According to ML-r2SCAN+rVV10, Na5AuO2Se (P4/mmm) has a predicted VBM–CBM gap of 2.0 eV.